Cu2CaSiTe3S (space group Cm) by ML-DFT (r2SCAN) -> estimated least direct gap with spin-orbit coupling 1.17 eV
Sr4LiGa2As5 (space group P-31c) by ML-hybrid DFT (HSE06) -> estimated least direct gap with spin-orbit coupling 0.66 eV
Tl3Hg3Te2Au3S4 (space group P2/c) by ML-r2SCAN+rVV10 -> estimated least direct gap with spin-orbit coupling 0.96 eV
C14H10N4O3 (space group P-1) by ML-hybrid DFT (HSE06) -> estimated least direct gap with spin-orbit coupling 2.55 eV